Calculated results with some random noise added

Q: What does approximate HSE06 give for Ti substituting for Ge in alpha-quartz GeO2?
A: The thermodynamic +1/0 level above the valence band is 0.35 eV.

Q: What does approximate HSE06 give for the Li_Zn-Mg_Zn complex in wurtzite ZnO (P63mc)?
A: The energy of the 0/-1 transition above the valence band top is -0.16 eV.

Task: estimate the approximate HSE06 result for the Ta_Hf-H_i complex in HfO2 (Pca21).
Answer: (-1/-2) level measured from the valence band maximum 5.06 eV

Task: estimate the approximate HSE06 result for a complex of Ga at an As site and interstitial H in cubic GaAs.
Answer: +1/0 thermodynamic level (from VBM) 0.19 eV

Task: estimate the approximate HSE06 result for a Fe atom occupying a Ga site paired with an extra, interstitial F atom in wurtzite GaN (P63mc) (remark: Fe_Ga–F_i(+1) can rearrange into a lower defect; Fe_Ga–F_i can rearrange into a lower defect).
Answer: location of ε(+1/0) above the valence band edge 0.49 eV

Task: estimate the approximate HSE06 result for the Mg_Al-H_i pair in rhombohedral perovskite LaAlO3.
Answer: transition level above valence band (+1/0) -0.01 eV

Q: What does approximate HSE06 give for La on Zr's site in Hf0.5Zr0.5O2 in hafnia's polar orthorhombic form, with Hf and Zr in alternate (001) planes?
A: The E(0/-1) − E_VBM is 0.94 eV.

Task: estimate the approximate HSE06 result for C on N's site next to C on Si's site in β-Si3N4 (P63/m).
Answer: +3/+2 ionization level above the VBM -0.01 eV

Task: estimate the approximate HSE06 result for Hf on the Al sublattice immediately neighbouring F substituting for O in theta-Al2O3.
Answer: transition level above valence band (+2/0) 4.92 eV

Q: What does approximate HSE06 give for the Au_Si-B_Si pair in diamond cubic Si (Fd-3m)?
A: The transition level above valence band (0/-1) is 0.36 eV.

Task: estimate the approximate HSE06 result for Mg on the Si site paired with P replacing a C atom in 4H-SiC.
Answer: location of ε(0/-1) above the valence band edge 0.41 eV

Task: estimate the approximate HSE06 result for Si on Zr's site next to interstitial F in monoclinic ZrO2 (remark: Si_Zr–F_i(+1) can rearrange into a lower defect; the host may rearrange around Si_Zr–F_i(0); Si_Zr–F_i can rearrange into a lower defect; the host may rearrange around Si_Zr–F_i(+1)).
Answer: +1/0 charge-state transition energy above the VBM -0.13 eV

Q: What does approximate HSE06 give for C on Si's site next to P on Si's site in α-quartz SiO2 (P3221) (remark: the host may rearrange around C_Si–P_Si(-1))?
A: The ε(+1/-1) above the valence band maximum is 5.83 eV.

Q: What does approximate HSE06 give for a nearest-neighbor pair of an O atom at an interstitial site and Al replacing an Y atom in cubic Y2O3 (Ia-3)?
A: The (+2/0) level measured from the valence band maximum is 0.87 eV.

Q: What does approximate HSE06 give for Mg on Cu's site next to Zn on Cu's site in cuprite Cu2O (remark: the host may rearrange around Mg_Cu–Zn_Cu(0); the host may rearrange around Mg_Cu–Zn_Cu(-1); at or just beyond a band edge in HSE06)?
A: The ε(0/-1) − E_V is 1.92 eV.

Task: estimate the approximate HSE06 result for a nearest-neighbor pair of interstitial N and a Hf atom occupying an Al site in wurtzite AlN.
Answer: thermodynamic charge transition level (+1/0) from the valence band 2.62 eV